Estimated by a model fitted to DFT

We ran ML-predicted r2SCAN+rVV10 on C15 YNi2 (111) on trigonal V6C5 (0001) and found that its work of separation is 4.25 J/m2.
When B2 PrMg (110) on delafossite PtCoO2 (0001) is calculated with ML-predicted r2SCAN+rVV10, the work of separation is 5.32 J/m2.
When titanium nitride (001) deposited on niobium pentoxide (110) is calculated with ML-predicted r2SCAN+rVV10 (remark: this method failed a lab check: a work of adhesion's change between two substrates), the work of separation is 1.36 J/m2.
We ran ML-predicted r2SCAN+rVV10 on orthorhombic Ag3Sn (100) on rhombohedral boron subarsenide (01-12) (remark: this method failed a lab check: work of separation) and found that its work of separation is 2.01 J/m2.
We ran ML-predicted r2SCAN+rVV10 on magnesium (0001) deposited on corundum-type gallium oxide (11−20) (remark: this method failed a lab check: a work of adhesion's change between two substrates) and found that its work of separation is 2.32 J/m2.
We ran ML-predicted r2SCAN+rVV10 on hexagonal magnesium (0001) on rhombohedral cadmium chloride (0001) (remark: this method failed a lab check: work of separation) and found that its work of separation is 0.13 J/m2.
We ran ML-predicted r2SCAN+rVV10 on P63/mmc ZrNi3(0001) on Pm-3m PdCu3(110) and found that its work of separation is 3.56 J/m2.
We ran ML-predicted r2SCAN+rVV10 on rock-salt indium monotelluride (111) on rhombohedral bismuth (01-15) and found that its work of separation is 0.72 J/m2.
We ran ML-predicted r2SCAN+rVV10 on R-3m Bi4Se3(0001) on P-421c Pd4S(100) and found that its work of separation is 1.7 J/m2.
When cubic MgAu (110) on rock-salt neodymium monotelluride (100) is calculated with ML-predicted r2SCAN+rVV10, the work of separation is 1.02 J/m2.
We ran ML-predicted r2SCAN+rVV10 on monoclinic tantalum pentoxide (100) on orthorhombic chromium sulfide bromide (001) and found that its work of separation is 0.28 J/m2.
When C15 YNi2 (100) on rutile iridium oxide (110) is calculated with ML-predicted r2SCAN+rVV10, the work of separation is 3.98 J/m2.
We ran ML-predicted r2SCAN+rVV10 on tetragonal niobium tetratelluride (100) on cubic holmium monotelluride (100) and found that its work of separation is 0.82 J/m2.
We ran ML-predicted r2SCAN+rVV10 on hexagonal cobalt (10-10) on tetragonal Ti4O5 (101) and found that its work of separation is 4.25 J/m2.
We ran ML-predicted r2SCAN+rVV10 on tetragonal niobium phosphide (103) on bcc vanadium (110) and found that its work of separation is 4.62 J/m2.
When vanadium (110) deposited on zirconium monosilicide (111) is calculated with ML-predicted r2SCAN+rVV10 (remark: this method has passed no lab check, and failed one on pairs that react), the work of separation is 3.89 J/m2.
When cobalt aluminide (110) deposited on calcium tungstate (001) is calculated with ML-predicted r2SCAN+rVV10 (remark: this method failed a lab check: a work of adhesion's change between two substrates), the work of separation is 0.64 J/m2.
We ran ML-predicted r2SCAN+rVV10 on cubic YIr2 (111) on β′-TaRu (110) and found that its work of separation is 4.19 J/m2.
We ran ML-predicted r2SCAN+rVV10 on hexagonal cobalt (10-10) on γ′-Cu3Al (100) and found that its work of separation is 3.44 J/m2.
When trigonal platinum diselenide (0001) on hexagonal gallium(II) sulfide (0001) is calculated with ML-predicted r2SCAN+rVV10 (remark: this method failed a lab check: work of separation), the work of separation is 0.33 J/m2.
We ran ML-predicted r2SCAN+rVV10 on P4/mbm Nb3Si2(100) on Fddd TiGe2(111) and found that its work of separation is 3.3 J/m2.
When β-Mo2N (001) on tetragonal BaZrN2 (001) is calculated with ML-predicted r2SCAN+rVV10 (remark: this method failed a lab check: work of separation), the work of separation is 0.92 J/m2.
When tetragonal Ta3B2 (110) on tetragonal tantalum phosphide (001) is calculated with ML-predicted r2SCAN+rVV10, the work of separation is 5.55 J/m2.
When marcasite-type nickel diantimonide (101) on rhombohedral Ga3PO7 (11-20) is calculated with ML-predicted r2SCAN+rVV10 (remark: this method failed a lab check: work of separation), the work of separation is 1.5 J/m2.